Neural-network predictions for materials that may not exist (not first-principles results):

Crystal, Method, Interface energy [J/m²]
GaN (0001̄)–RhSb interface, ML-DFT-r2SCAN, 1.7
GaAs (100)–Pt₂Ga₃ interface, ML-DFT-r2SCAN, 0.9